# Approximate values from a learned model for materials that may not exist (not simulated directly)

monoclinic RhSr2Cl7 (#15) by ML-DFT-r2SCAN -> energy separation between the two highest valence bands 0.001 eV
Cs2La2Te3S (P3m1) by ML-r2SCAN+rVV10 -> energy separation between the two highest valence bands 0.001 eV